crystal	symmetry	theory	r.m.s. Fermi speed [×10⁵ m/s]
monoclinic Fe<sub>6</sub>P<sub>2</sub>O	C2/m, #12	ML-r²SCAN	2.35
tetragonal Sc<sub>10</sub>Al<sub>4</sub>Ga<sub>6</sub>Co<sub>5</sub>	I-4m2, #119	ML-r²SCAN	1.85
VNi47Ge16	I4/mmm	ML-r²SCAN	2.11
monoclinic Ba<sub>4</sub>PdAg	C2/c, #15	ML-r2SCAN+rVV10	2.96
Ta5Zn3	C2/m	ML-r²SCAN	3.39
orthorhombic V<sub>5</sub>Fe<sub>6</sub>Cu	Immm, #71	ML-r²SCAN	2.48
La3CuGa3	C2/m	ML-r²SCAN	2.39
tetragonal zirconium trialuminide (ZrAl<sub>3</sub>)	I4/mmm, #139	ML-r²SCAN	7.14
tetragonal Ca<sub>2</sub>Sn<sub>5</sub>W<sub>3</sub>	P4mm, #99	ML-r²SCAN	4.00
tetragonal ScLaZrAg	P4mm, #99	ML-r²SCAN	3.51
monoclinic La<sub>4</sub>Y<sub>3</sub>CuAg<sub>3</sub>Au<sub>2</sub>	Pm, #6	ML-r²SCAN	2.53
orthorhombic Y<sub>3</sub>GaAl	Cmcm, #63	ML-r²SCAN	3.82
tetragonal Tm<sub>3</sub>Zn<sub>2</sub>Cu<sub>9</sub>Si<sub>6</sub>Pt<sub>3</sub>	I-42m, #121	ML-r²SCAN	5.67
tetragonal Mg<sub>2</sub>TiPd<sub>9</sub>	P4/mmm, #123	ML-r²SCAN	3.43
rhombohedral Ti<sub>32</sub>CuC<sub>28</sub>	R32, #155	ML-r²SCAN	2.59
triclinic Mg<sub>4</sub>Ga<sub>2</sub>Al	P-1, #2	ML-r²SCAN	8.8